# Estimates from a network trained on simulations for real and hypothetical materials (not simulated directly)

Calculations on glassy germanium strontium oxide (Ge₀.₆₇Sr₀.₃₃O₁.₆₇) with ML-r2SCAN+rVV10 (remark: a learned potential made the glass) yield an E_form of -2.21 eV atom⁻¹.
With ML-DFT-r2SCAN, we obtain for non-crystalline Zr-B-Ta (20 at.% B and 14 at.% Ta, balance Zr) (remark: a learned potential made the glass) an E_form of -0.06 eV atom⁻¹.
Calculations on glassy Al-Sr-Si-O (cation ratio Al:Sr:Si = 76:12:12) with ML-r2SCAN+rVV10 (remark: a learned potential made the glass) yield an E_form of -3.22 eV atom⁻¹.
With ML-r2SCAN+rVV10, we obtain for glassy lanthanum zirconium aluminum oxide (La₀.₄₅Zr₀.₄₄Al₀.₁₁O₁.₇₂) (remark: a learned potential made the glass) an E_form of -3.68 eV atom⁻¹.
With ML-r2SCAN+rVV10, we obtain for amorphous Te74Ge26 oxide (remark: a learned potential made the glass) an E_form of -1.25 eV atom⁻¹.
With ML-r2SCAN+rVV10, we obtain for amorphous Hf61Zr27Si12 oxide (remark: a learned potential made the glass) an E_form of -3.62 eV atom⁻¹.
Calculations on amorphous Si53Cu21P17Ti9 oxide with ML-r2SCAN+rVV10 (remark: a learned potential made the glass) yield an E_form of -2.63 eV atom⁻¹.
Calculations on glassy zinc indium tungsten oxide (Zn₀.₇₄In₀.₁₄W₀.₁₂O₁.₃₁) with ML-r2SCAN+rVV10 (remark: a learned potential made the glass) yield an E_form of -1.73 eV atom⁻¹.
With ML-r2SCAN+rVV10, we obtain for amorphous Ti51Si29Fe20 oxide (remark: a learned potential made the glass) an E_form of -2.98 eV atom⁻¹.
Calculations on amorphous Zr86Y10Ti4 with ML-DFT-r2SCAN (remark: a learned potential made the glass) yield an E_form of 0.15 eV atom⁻¹.
Calculations on amorphous S57C14N29 at 2.745 g/cm³ with ML-r2SCAN+rVV10 (remark: a learned potential made the glass) yield an E_form of 0.14 eV atom⁻¹.
With ML-r2SCAN+rVV10, we obtain for glassy TaCaBSrON (20.9 at.% Ta, 6.7 at.% Ca, 5.2 at.% B, 4.5 at.% Sr, 45.1 at.% O and 17.5 at.% N) (remark: a learned potential made the glass) an E_form of -2.57 eV atom⁻¹.
With ML-r2SCAN+rVV10, we obtain for glassy tin zinc gallium calcium oxide (Sn₀.₄₇Zn₀.₃₂Ga₀.₁₅Ca₀.₀₆O₁.₅₄₅) (remark: a learned potential made the glass) an E_form of -1.82 eV atom⁻¹.
Calculations on non-crystalline Cu-Fe (42 at.% Fe, balance Cu, mass density 2.359 g cm⁻³) with ML-r2SCAN+rVV10 (remark: a learned potential made the glass) yield an E_form of 0.30 eV atom⁻¹.
Calculations on amorphous Mg77Sb23 oxide with ML-r2SCAN+rVV10 (remark: a learned potential made the glass) yield an E_form of -2.50 eV atom⁻¹.
With ML-r2SCAN+rVV10, we obtain for amorphous S29Al37Se34 (remark: a learned potential made the glass) an E_form of -0.93 eV atom⁻¹.
Calculations on non-crystalline Zr-Cu (19 at.% Cu, balance Zr) with ML-DFT-r2SCAN (remark: a learned potential made the glass) yield an E_form of 0.05 eV atom⁻¹.
With ML-r2SCAN+rVV10, we obtain for glassy calcium silicon boron oxide (Ca₀.₆₆Si₀.₁₇B₀.₁₇O₁.₂₅₅) (remark: a learned potential made the glass) an E_form of -3.14 eV atom⁻¹.
With ML-r2SCAN+rVV10, we obtain for glassy aluminum silicon magnesium oxide (Al₀.₇Si₀.₁₇Mg₀.₁₃O₁.₅₂) (remark: a learned potential made the glass) an E_form of -3.14 eV atom⁻¹.
With ML-r2SCAN+rVV10, we obtain for amorphous La60Zr25Al15 oxide (remark: a learned potential made the glass) an E_form of -3.65 eV atom⁻¹.
Calculations on glassy Ge-Te-Se (40 at.% Te and 16 at.% Se, balance Ge) with ML-r2SCAN+rVV10 (remark: a learned potential made the glass) yield an E_form of 0.01 eV atom⁻¹.
Calculations on glassy zinc hafnium oxide (Zn₀.₇₃Hf₀.₂₇O₁.₂₇) with ML-r2SCAN+rVV10 (remark: a learned potential made the glass) yield an E_form of -2.29 eV atom⁻¹.
Calculations on glassy La-Al-O (cation ratio La:Al = 68:32) with ML-r2SCAN+rVV10 (remark: a learned potential made the glass) yield an E_form of -3.58 eV atom⁻¹.
Calculations on glassy B₀.₃₈₆C₀.₆₁₄:H (12 at.% H, mass density 2.659 g cm⁻³) with ML-r2SCAN+rVV10 (remark: a learned potential made the glass) yield an E_form of 0.41 eV atom⁻¹.